These calculated values have been blurred a little, so none is exact

1. garnet Y3Al5O12, C_{i} diffusion, net charge +4: approximate DFT-HSE06 barrier to long-range migration in three dimensions 2.11 eV
2. rutile SnO2, Ta_{i} diffusion, net charge +5: approximate DFT-r2SCAN (remark: r2SCAN's barrier changed by -0.42 eV from the smaller supercell to the larger, so it may not be converged in the cell's size; The lowest form's or the saddle's largest moves, in the smaller cell and then in HSE06, add up to over 0.8 Å, so HSE06's value is less sure) migration barrier along [1 0 0] 1.84 eV
3. wurtzite BeO, Cr_{i} diffusion, triply positive, unpaired electrons: 3: approximate DFT-r2SCAN migration barrier in the (0 0 1) plane 2.24 eV
4. wurtzite AlN, Ge_{i} diffusion, net charge 0: approximate DFT-r2SCAN migration barrier in the (0 0 1) plane 0.64 eV
5. Si (space group Fd-3m), Be migration by the interstitial mechanism, diamond-cubic, charge +2: approximate DFT-HSE06 (remark: The lowest form's or the saddle's largest moves, in the smaller cell and then in HSE06, add up to over 0.8 Å, so HSE06's value is less sure) barrier to long-range migration in three dimensions 0.73 eV
6. Co (space group P63/mmc), B migration by the interstitial mechanism, hcp: approximate DFT-r2SCAN migration barrier in the (0 0 1) plane 0.91 eV
7. corundum Al2O3, Ta_{i} diffusion, doubly positive, unpaired electrons: 1: approximate DFT-r2SCAN migration barrier along [0 0 1] 2.75 eV
8. ZnTe (space group F-43m), Cu migration by the vacancy mechanism, zinc-blende, on Zn's site, paired with a vacancy of Zn, charge -3: approximate DFT-HSE06 (remark: The guest and the vacancy have formal charges of one sign, so they may repel, and be kept together only by the definition) barrier to long-range migration in three dimensions 1.43 eV
9. La2O3 (space group P-3m1), Y migration by the vacancy mechanism, hexagonal, on La's site, paired with a vacancy of La, charge -3: approximate DFT-r2SCAN migration barrier in the (0 0 1) plane 1.74 eV
10. ZrO2 (space group P21/c), Hf migration by the interstitial mechanism, monoclinic, charge +4: approximate DFT-HSE06 migration barrier along [1 0 0] 2.09 eV
11. zircon-type ZrSiO4, As_{i} diffusion, triply positive: approximate DFT-HSE06 migration barrier along [0 0 1] 1.46 eV
12. GeO2 (space group P42/mnm), vanadium migration by the interstitial mechanism, rutile, charge +2, unpaired electrons: 3: approximate DFT-r2SCAN migration barrier along [0 0 1] 1.39 eV
13. ordered zincblende InGaAs2, Zr_{i} diffusion, doubly positive: approximate DFT-r2SCAN migration barrier in the (0 0 1) plane 0.93 eV
14. bixbyite In2O3, Ge_{i} diffusion, net charge +4: approximate DFT-HSE06 (remark: r2SCAN's barrier changed by -0.67 eV from the smaller supercell to the larger, so it may not be converged in the cell's size) barrier to long-range migration in three dimensions 1.26 eV
15. hexagonal BN, migration of the F_{N}–V_{N} pair, triply positive: approximate DFT-HSE06 (remark: r2SCAN's barrier changed by -0.39 eV from the smaller supercell to the larger, so it may not be converged in the cell's size; The guest and the vacancy have formal charges of one sign, so they may repel, and be kept together only by the definition; At the highest saddle the closed shell isn't the lowest electronic state) barrier to long-range migration in three dimensions 4.92 eV
16. zincblende GaAs, H_{i} diffusion, singly positive: approximate DFT-HSE06 barrier to long-range migration in three dimensions 0.73 eV
17. monoclinic HfO2, Co_{i} diffusion, doubly positive, unpaired electrons: 1: approximate DFT-HSE06 (remark: If the spin changes on the way, to 3 unpaired electrons, the barrier in r2SCAN could be as low as 3.10 eV; If the spin changes on the way, to 3 unpaired electrons, the barrier in HSE06 could be as low as 2.89 eV) migration barrier along [1 0 1] 2.71 eV
18. GaP (space group F-43m), Ge migration by the interstitial mechanism, zinc-blende, charge +2: approximate DFT-r2SCAN barrier to long-range migration in three dimensions 0.67 eV
19. orthorhombic Si2N2O, Zn_{i} diffusion, doubly positive: approximate DFT-r2SCAN migration barrier along [0 0 1] 0.28 eV
20. bcc Ta, migration of the Zr_{Ta}–V_{Ta} pair: approximate DFT-r2SCAN barrier to long-range migration in three dimensions 0.58 eV